{"formula": "Ca6HfO8", "sg": "Fm-3m", "case": "Os on O's site", "xc": "ML-HSE06", "remark": "further charges may be stable", "transition level ε(0/-1) measured from the VBM [eV]": 3.78}
{"formula": "crystalline OsHf on a zirconia substrate", "xc": "ML-r2SCAN", "remark": "a learned potential made the glass", "ideal work of separation with unrelaxed surfaces [J/m²]": 4.55}
{"formula": "Lu3AlS6", "sg": "Ia-3", "xc": "ML-r2SCAN and PBEsol+U", "static εr": 14.8}
{"formula": "MgV2O5(001) surface", "sg": "Cmcm", "case": "from the bulk band edges", "xc": "ML-HSE06", "IP [eV]": 6.39}
{"formula": "Si0.125Ge0.875/In0.75Al0.25P interface grown on Ge(001)", "xc": "ML-HSE06 + SOC", "remark": "this method failed a lab check", "conduction-band offset (In0.75Al0.25P minus Si0.125Ge0.875) [eV]": 0.18}
{"formula": "Ni5As3", "sg": "P3m1", "xc": "ML-PBEsol", "incompressibility [GPa]": 167}
{"formula": "Sr2Pd2Al3", "sg": "C2/m", "xc": "ML-r2SCAN", "estimated energy gap [eV]": 0.00}
{"formula": "ZnP2O6 (zinc metaphosphate)", "sg": "C2/c", "xc": "ML-r2SCAN", "mean linear CTE at 300 K [×10⁻⁶ K⁻¹]": 8.2}
{"formula": "Ag6Sr3Nb2O11", "sg": "Pmma", "case": "at 300 K", "xc": "ML-r2SCAN", "κL (isotopically pure) [W/mK]": 1.46}
{"formula": "Cu2SiAg2GeS6", "sg": "P21/c", "xc": "ML-r2SCAN", "static εr": 9.9}
{"formula": "PbAsN", "sg": "P21", "xc": "ML-r2SCAN+rVV10", "effective mass of a hole (m*h) [mₑ]": 0.45}
{"formula": "amorphous Ge81Ni19 oxynitride with 7% N", "xc": "ML-r2SCAN+rVV10", "remark": "a learned potential made the glass", "ΔE_form [eV/atom]": -1.60}
{"formula": "Na2CdGeSeS3", "sg": "Cm", "case": "neutral point defect V_S, S-rich", "xc": "ML-r2SCAN", "ΔEf [eV]": 2.03}
{"formula": "BaMgZn2Hg2S6", "sg": "Cmmm", "xc": "ML-HSE06", "electronic part of the relative permittivity (εel)": 5.55}
{"formula": "ZnZr6N3", "sg": "P21/m", "case": "neutral point defect V_N, N-rich", "xc": "ML-r2SCAN", "ΔEf [eV]": 4.02}
{"formula": "single-layer hafnium diselenide supported on gold(110)", "xc": "ML-r2SCAN+rVV10 with HSE06 band edges", "remark": "this method failed a lab check", "electron barrier height [eV]": 0.23}